Task: estimate the ML-DFT (PBEsol) result for V$_{4}$Ni$_{5}$Co (space group P4/m).
Answer: cell volume per atom 11.1 A^3/atom